Machine-learning estimates, not calculations

## Cmcm Hf3AlN(010) on P4/mmm NbRu(101)
ML-predicted r2SCAN+rVV10 results
interface separation energy: 4.56 J/m2

## Mo3Si (110)/PdGe (111) interface
ML-predicted r2SCAN+rVV10 results
interface separation energy: 3.85 J/m2

## Mo2N (001)/NiAs (10-10) interface
ML-predicted r2SCAN+rVV10 results
interface separation energy: 2.2 J/m2

## Ru (0001)/Fe4N (111) interface
ML-predicted r2SCAN+rVV10 results
interface separation energy: 5.57 J/m2